compound	symmetry	system	method	remark	result
O<sub>4</sub>TeZn	P2/c, #13	(010) slab, from the bulk band edges	ML-HSE	-	ionization energy 8.9 eV
amorphous SiO<sub>2</sub>/HfO<sub>2</sub> stack with an oxide layer whose cations are 50% cerium and 50% technetium	-	-	ML-r²SCAN	a learned potential made the glass; this method failed a lab check; the HfO2 is largely crystalline	Vth change -0.40 V
Ba0.5Pb0.5Hf0.75Ge0.25O3/SrHf0.5Sn0.5O3 on YInO3(001)	-	-	an ML model of a dielectric-dependent hybrid + spin-orbit coupling	this method failed a lab check	valence band lineup (Ba<sub>0.5</sub>Pb<sub>0.5</sub>Hf<sub>0.75</sub>Ge<sub>0.25</sub>O<sub>3</sub> measured from SrHf<sub>0.5</sub>Sn<sub>0.5</sub>O<sub>3</sub>) 1.0 eV
As<sub>12</sub>Ga<sub>6</sub>Mg<sub>2</sub>Sn<sub>3</sub>Sr	Cm, #8	(010) slab, from the bulk band edges	ML-r²SCAN+rVV10	-	ionization energy 4.7 eV
CoIr2SeS3	R-3m	Co vacancy	ML-r²SCAN+rVV10 with HSE06 band edges	further charges may be stable	trap level E<sub>t</sub> − E<sub>v</sub> (0/−) 0.3 eV
Ga<sub>3</sub>S<sub>5</sub>	I4/mcm, #140	(211) slab	ML-GGA-PBEsol	-	workfunction 5.6 eV
interface of β-Ga<sub>1.25</sub>Al<sub>0.75</sub>O<sub>3</sub> with β-Ga<sub>0.5</sub>Al<sub>1.5</sub>O<sub>3</sub> on a (001) β-Ga<sub>2</sub>O<sub>3</sub> substrate	-	-	an ML model of a dielectric-dependent hybrid + spin-orbit coupling	this method failed a lab check	valence band lineup (β-Al<sub>0.75</sub>Ga<sub>1.25</sub>O<sub>3</sub> measured from β-Al<sub>1.5</sub>Ga<sub>0.5</sub>O<sub>3</sub>) 0.2 eV
Cd<sub>8</sub>FeMn<sub>3</sub>NaO<sub>20</sub>Sn<sub>2</sub>	P-1, #2	-	ML-r²SCAN+U and HSE06	-	static dielectric constant ε<sub>0</sub> 18